Machine-learning estimates, not calculations

{"compound": "4H-SiC", "space_group": "P63mc, #186", "system": "Co_i diffusion, charge state +1", "method": "ML-r²SCAN", "migration barrier [eV]": 2.21}
{"compound": "wurtzite GaN", "space_group": "P63mc, #186", "system": "vacancy-assisted diffusion of substitutional Cd on Ga sites, charge state -3", "method": "ML-predicted r²SCAN", "migration barrier [eV]": 2.21}
{"compound": "diamond-cubic C", "space_group": "Fd-3m, #227", "system": "vacancy-assisted diffusion of substitutional Sc on C sites, charge state -2", "method": "estimated HSE06", "migration barrier [eV]": 7.97}
{"compound": "wurtzite BeO", "space_group": "P63mc, #186", "system": "La_i diffusion, charge state +3", "method": "ML-estimated r²SCAN", "migration barrier [eV]": 2.43}
{"compound": "ZrO2", "space_group": "P42/nmc", "system": "Fe migration by the interstitial mechanism, tetragonal, charge +1", "method": "surrogate HSE06", "migration barrier [eV]": 1.96}